{"compound": "Co5Al3", "space_group": "P4/mmm", "method": "ML-DFT-r2SCAN", "shear modulus G [GPa]": 111}